formula, symmetry, case, method, remark, result
amorphous Na0.85N0.15 (mass density 2.943 g cm⁻³), -, -, ML-r²SCAN+rVV10, a learned potential made the glass, E 63 GPa
amorphous Hf56Al25Zr19 oxide, -, -, ML-r²SCAN with HSE06's shift, a learned potential made the glass; this method failed a lab check, predicted E_Tauc 5.4 eV
NbFe2(001) surface, I4/mmm, -, ML-r²SCAN+rVV10, -, WF 4.2 eV
MgCdSn2As4, I-4, Al replacing Mg, ML-r²SCAN+rVV10 with HSE06 band edges, further charges may be stable, (+1/0) defect level above the top of the valence band 0.8 eV
TiNbSbO6, P-1, -, ML-r²SCAN+U, without LO-TO splitting, ω_max(Γ) 873 cm^-1
Cd3TeSe2, Imm2, (110) surface, ML-r2SCAN, -, E_vac − E_VBM 5.8 eV
SrRh6Si4, P-6m2, -, ML-r2SCAN, -, predicted electronic band gap 0.0 eV
In3CrF6(01-12) surface, R-3, from the bulk band edges, ML-HSE06, -, E_vac − E_VBM 4.9 eV
C6O3N6, Pmn21, -, ML-r²SCAN+rVV10, -, predicted electronic band gap 4.8 eV
ZrSiSe/ZrNCl monolayer junction, -, -, ML-r²SCAN+rVV10, -, energy per unit area to separate the interface into unrelaxed slabs 0.2 J/m^2
Ba24Mg7GeO32, R3m, -, ML-r2SCAN, -, bulk modulus B0 73 GPa
Pt3Sn(111) on AlF3(10−10) (rhombohedral trifluoride structure), -, -, ML-r²SCAN+rVV10 with HSE06 band edges, -, n-type Schottky barrier height 2.7 eV
(CO2)2(SO3), P21, -, ML-HSE06, -, heat of formation -1.1 eV/atom
MgSe, Fm-3m, "N on Se's site, in the growth that favours it most", ML-r²SCAN+rVV10 with HSE06 band edges, further charges may be stable, formation energy with the Fermi level at midgap 1.5 eV
Lu8Al2GeO17, R-3, -, ML-r2SCAN, -, heat of formation -3.5 eV/atom
NbPt, P4/nmm, -, ML-r2SCAN, -, heat of formation -0.6 eV/atom
LiNbO3(11−20) (lithium niobate structure)/Be(0001) interface, -, -, ML-r²SCAN+rVV10, this method failed a lab check, interfacial work of separation 1.2 J/m^2
PbZr0.25Hf0.75O3/SrZrO3 on SrTiO3(001), -, -, an ML model of a dielectric-dependent hybrid+SOC, this method failed a lab check, band offset CBM(SrZrO3) − CBM(PbZr0.25Hf0.75O3) 1.5 eV
CaTaN3, C2/m, -, ML-r2SCAN, -, r2SCAN electronic dielectric constant 7.2
silver bismuth selenide, R-3m, N replacing Se, ML-HSE06, further charges may be stable, (0/−1) defect level above the top of the valence band 0.0 eV
Ra2NiO3(001) surface, Immm, -, ML-r2SCAN, -, E_vac − E_VBM 2.0 eV
Sr3Pt4Hg7(40-1) surface, C2/m, -, ML-r2SCAN, -, WF 3.6 eV
Pt4AuBi2, C2/m, -, ML-r2SCAN, -, predicted electronic band gap 0.0 eV
HgPbP14, Pnma, C replacing P, ML-r²SCAN with HSE06 band edges, further charges may be stable, (0/−1) defect level above the top of the valence band 0.6 eV